According to ML-r²SCAN+rVV10, monolayer SnS2 on CoSi2(111) has a unrelaxed work of separation of 0.90 J/m².
According to ML-r²SCAN+rVV10, 1L-PtS₂ supported on Os(101̄0) has a unrelaxed work of separation of 2.99 J/m².
According to ML-r²SCAN+rVV10, 1L-ZrS₂ supported on TiSe₂ has a unrelaxed work of separation of 0.26 J/m².
At the ML-r²SCAN+rVV10 level, 1L-ZrSe₂ supported on In(101) shows a unrelaxed work of separation of 0.55 J/m².